ML-DFT (r2SCAN) predicts that a (11-20)-oriented SrGaON surface (space group P3m1, No. 156) has an ionisation energy of 3.72 eV.
ML-r2SCAN+rVV10 gives the (010) surface of SrCl4 (space group P-1) an ionisation energy of 7.58 eV.
ML-r2SCAN+rVV10 predicts that the (110) surface of Ba6Sn7S20 (space group C2/c) has an ionisation energy of 5.36 eV.
ML-r2SCAN+rVV10 predicts that the (001) surface of CaThO3 (space group Pnma) has an ionisation energy of 5.43 eV.
ML-DFT (r2SCAN) gives a (111)-oriented Ag2NiSnO4 surface (space group C2/m, No. 12) an ionisation energy of 5.15 eV.
ML-r2SCAN+rVV10 predicts that a (010)-oriented BeNb2O6 surface (space group Pbcn, No. 60) has an ionisation energy of 8.21 eV.
ML-r2SCAN+U+rVV10 predicts that a (001)-oriented Mn8V7O22 surface (space group C2/m, No. 12) has an ionisation energy of 4.49 eV.
ML-r2SCAN+rVV10 predicts that the (211) surface of Cd3Al2GeS4 (space group Imm2) has an ionisation energy of 5.53 eV.
ML-DFT (r2SCAN) gives a (10-10)-oriented AcN surface (space group P63mc, No. 186) an ionisation energy of 2.18 eV.
ML-DFT (r2SCAN) gives a (311)-oriented W2PoO8 surface (space group Fd-3m, No. 227) an ionisation energy of 7.72 eV.
ML-DFT (r2SCAN) gives the (100) surface of Rb2KHoF6 (space group Fm-3m) (remark: 4f levels left out) an ionisation energy of 6.96 eV.
ML-r2SCAN+rVV10 gives a (120)-oriented ordered In0.2Al0.8As surface (space group I-4, No. 82) an ionisation energy of 5.54 eV.
ML-r2SCAN+rVV10 gives a (10-10)-oriented CsNiCl3 surface (space group P63/mmc, No. 194) an ionisation energy of 5.66 eV.
ML-DFT (r2SCAN) predicts that the (100) surface of K3PS4 (space group Pnma) has an ionisation energy of 4.57 eV.
ML-r2SCAN+rVV10 gives a (0001)-oriented KSiIO6 surface (space group P312, No. 149) an ionisation energy of 5.08 eV.
ML-DFT (r2SCAN) gives a (100)-oriented Mg2CdO3 surface (space group C2/m, No. 12) an ionisation energy of 5.15 eV.
ML-DFT (r2SCAN) predicts that a (001)-oriented Ba7Ca4W2Re2O24 surface (space group I41/a, No. 88) has an ionisation energy of 4.28 eV.
ML-DFT (r2SCAN) gives a (20-1)-oriented BaCeCrN4 surface (space group P21/m, No. 11) an ionisation energy of 3.48 eV.
ML-r2SCAN+U+rVV10 predicts that a (111)-oriented Ra3Mn2Nb3VO15 surface (space group P-1, No. 2) has an ionisation energy of 3.99 eV.
ML-r2SCAN+rVV10 gives the (110) surface of Mg3Se2S (space group Cmc21) an ionisation energy of 6.67 eV.
ML-DFT (r2SCAN) predicts that the (010) surface of YNbF6 (space group Imm2) has an ionisation energy of 4.71 eV.
ML-r2SCAN+rVV10 predicts that a (010)-oriented Be3SeTe2 surface (space group Cc, No. 9) has an ionisation energy of 5.70 eV.
ML-DFT (r2SCAN) predicts that the (100) surface of ZnPtO2 (space group Pbca) has an ionisation energy of 4.71 eV.
ML-r2SCAN+rVV10 gives the (100) surface of CdZnS2 (space group I-42d) an ionisation energy of 6.25 eV.
ML-DFT (r2SCAN) predicts that a (021)-oriented Ca9Mg3B4As12 surface (space group P2, No. 3) has an ionisation energy of 3.98 eV.
ML-DFT (r2SCAN) gives the (102) surface of Na2BeGeSe4 (space group I-4) an ionisation energy of 5.56 eV.
ML-r2SCAN+rVV10 gives a (011)-oriented Li2SrSnTe4 surface (space group Imm2, No. 44) an ionisation energy of 5.19 eV.
ML-r2SCAN+U predicts that the (001) surface of LiReO4 (space group P42/nmc) has an ionisation energy of 8.62 eV.
ML-DFT (r2SCAN) gives the (001) surface of CaAl2Cd9Si4As6S12 (space group P-1) an ionisation energy of 5.38 eV.
ML-DFT (r2SCAN) predicts that the (11-20) surface of GaB2P3 (space group P3m1) has an ionisation energy of 5.38 eV.
ML-r2SCAN+rVV10 gives a (01-1)-oriented BiOS surface (space group P-1, No. 2) an ionisation energy of 5.02 eV.
ML-DFT (r2SCAN) gives a (0001)-oriented K3Ce3PaS8 surface (space group R-3m, No. 166) an ionisation energy of 1.27 eV.